Q: What does an ML model of the study of adsorption in HSE06+D4 (starting from r2SCAN's structures) give for the (001) surface of HfAs2O7 (P21)?
A: The OH adsorption energy (HSE06+D4) is 1.97 eV.

Q: What does an ML model of the study of adsorption in HSE06 (starting from r2SCAN's structures) give for the (201) surface of Y3AlN4 (Cmmm)?
A: The oxygen adsorption energy calculated with the HSE06 hybrid functional is 0.21 eV.

Task: estimate the ML-r²SCAN result for the Sr₃Zr₅Mn₇Ga₄Ni₃(112̄) surface (C2/m, No. 12).
Answer: NH₂ adsorption energy (r2SCAN) -1.63 eV

Q: What does an ML model of the study of adsorption in HSE06+D4 (starting from r2SCAN's structures) give for the (100) facet of ruthenium germanide RuGe (P2₁3, No. 198)?
A: The NH₃ adsorption energy (HSE06+D4) is -1.15 eV.

Task: estimate the ML-r²SCAN result for the Li₁₂Ag₃₆Po₅Te₂(011̄2) surface (P3̄, No. 147).
Answer: meta-GGA (r2SCAN) adsorption energy for *F -1.58 eV

Task: estimate the ML-RPBE result for the LaPO₄(001) surface (I4₁/amd, No. 141).
Answer: RPBE-calculated nitrogen adsorption energy ΔE_N* 2.84 eV

Task: estimate the ML-r²SCAN result for the (001) facet of samarium tungsten silicide SmWSi (P4/nmm, No. 129).
Answer: meta-GGA (r2SCAN) adsorption energy for *F -2.45 eV

Q: What does ML-RPBE give for the Ga₂SiTe(110) surface (I4̄2d, No. 122)?
A: The *CO adsorption energy ΔE from RPBE is -0.27 eV.

Task: estimate the ML-r²SCAN result for the (112̄0) facet of aluminum nitride AlN (P6₃mc, No. 186).
Answer: CO adsorption energy (r2SCAN) -1.15 eV

Q: What does ML-RPBE give for the Th₇Mn₂AsSe₇(100) surface (Fm3̄m, No. 225)?
A: The RPBE-calculated carbon adsorption energy ΔE_C* is 2.42 eV.

Task: estimate the ML model of the study of adsorption in HSE06+D4 (starting from r2SCAN+rVV10's structures) result for the KS₂(AsO₄)₃(112̄0) surface (R3̄c, No. 167).
Answer: S adsorption energy (HSE06+D4) 1.23 eV

Q: What does an ML model of the study of adsorption in HSE06+D4 (starting from r2SCAN+rVV10's structures) give for the (010) surface of Ga2S3 (Cc)?
A: The O adsorption energy (HSE06+D4) is 1.89 eV.

Task: estimate the ML-r²SCAN result for the (201) surface of Ba2Ca6Tb2GaAu6 (P4/mbm).
Answer: meta-GGA (r2SCAN) adsorption energy for *Cl -3.08 eV

Q: What does an ML model of the study of adsorption in HSE06 (starting from r2SCAN's structures) give for the orthorhombic BiNbO₄(010) surface?
A: The E_ads of CO (HSE06) is -0.20 eV.

Q: What does an ML model of the study of adsorption in HSE06 (starting from r2SCAN's structures) give for the intermetallic Ba₂Zr₆Cu(111) surface (Fm3̄m, No. 225)?
A: The sulfur adsorption energy calculated with the HSE06 hybrid functional is -3.70 eV.

Task: estimate the ML-RPBE result for the (101̄4) facet of platinum gallium sulfide Pt₃Ga₂S₂ (R3̄m, No. 166).
Answer: *CO adsorption energy ΔE from RPBE -0.93 eV

Task: estimate the ML-r²SCAN result for the (211) surface of NdNi3S4 (Pm-3n).
Answer: CO adsorption energy (r2SCAN) -1.37 eV

Q: What does an ML model of the study of adsorption in HSE06 (starting from r2SCAN's structures) give for the Ba₃AsP₂(101̄0) surface (P6̄2m, No. 189)?
A: The sulfur adsorption energy calculated with the HSE06 hybrid functional is -1.56 eV.

Q: What does ML-r²SCAN give for the rock salt MgO(110) surface?
A: The meta-GGA (r2SCAN) adsorption energy for *F is -0.15 eV.

Task: estimate the ML-r²SCAN result for the TaAs₃O₁₀(001) surface (P4̄m2, No. 115).
Answer: meta-GGA (r2SCAN) adsorption energy for *O 3.64 eV

Q: What does an ML model of the study of adsorption in HSE06+D4 (starting from r2SCAN's structures) give for the (11-20) surface of Sr6YCr(BO3)6 (R-3)?
A: The CO adsorption energy (HSE06+D4) is -0.66 eV.

Q: What does ML-RPBE give for the (112̄1) facet of cobalt beryllium boride Co₃Be₄B₂ (P6̄2m, No. 189)?
A: The RPBE-calculated chlorine adsorption energy ΔE_Cl* is -1.44 eV.

Q: What does ML-RPBE give for the (101) surface of V2MoPt (P4/mmm)?
A: The *CO adsorption energy ΔE from RPBE is -1.94 eV.

Task: estimate the ML-RPBE result for the (010) facet of yttrium copper oxide Y₂CuO (Cmcm, No. 63).
Answer: RPBE-calculated hydrogen adsorption energy ΔE_H* -0.63 eV